These calculated values have been blurred a little, so none is exact.

For the V<sub>Si</sub>-O<sub>i</sub> associate in silicon-I, the approximate HSE acceptor ionization energy (0/−1) is 0.6 eV.
The predicted E<sub>b</sub> (energy cost of separating the pair) for (C<sub>O</sub>–Y<sub>Hf</sub>)<sup>+3</sup> from C<sub>O</sub><sup>+4</sup> + Y<sub>Hf</sub><sup>-1</sup> for the C<sub>O</sub>-Y<sub>Hf</sub> associate in monoclinic ordered Hf<sub>0.5</sub>Zr<sub>0.5</sub>O<sub>2</sub> (Pc, No. 7, ordered alloy) (remark: the host may rearrange around C_O–Y_Hf(+3); the host may rearrange around C_O(+4)), using approximate HSE, is about 0.6 eV.
Entry for Si in place of Al or Ga at the interface of AlAs on GaAs(001) (1.56×10¹⁴ per cm²): approximate HSE partition energy in AlAs relative to GaAs = about -0.06 eV.
Approximate HSE06 + spin-orbit coupling puts the ΔSBH for electrons for B_Si at the a-Ti<sub>0.50</sub>(Si,Ge)0.50/Si<sub>0.5</sub>Ge<sub>0.5</sub> contact (sample 13, plane 2, site 1, neighbours: 1 Ge, 3 Si) at 0.14 eV.
The approximate r²SCAN prediction for the E<sub>seg</sub>,min of Ru with Ga in solid solution (800 K) is about -0.90 eV.
Approximate PBE0 predicts the charge-state transition level (+1/0) referenced to the VBM for the F<sub>i</sub>-H<sub>i</sub> associate in monoclinic zirconia (remark: F_i–H_i can rearrange into a lower defect) to be 0.68 eV.
The approximate HSE number for the E<sub>b</sub> (energy cost of separating the pair) for neutral defects of the P<sub>In</sub>-Sn<sub>In</sub> associate in cubic indium phosphide (F-43m, No. 216) is 0.01 eV.
Applied to PtSTe on HfSeS, approximate r2SCAN+rVV10 with HSE06 band edges gives the barrier height for electrons going from the bottom layer to the top layer as 0.67 eV.
We report the approximate r2SCAN+rVV10 with HSE06 band edges n-type Schottky barrier height for an Ir(111)/Si-terminated La<sub>2</sub>SiO<sub>5</sub>(010) (X1 oxyorthosilicate structure) stack as about 2.79 eV.
As for a Σ5(310) boundary in cobalt with S occupying interstice 1 and B occupying interstice 3, the segregation energy per point defect with approximate r²SCAN comes out at -1.87 eV.
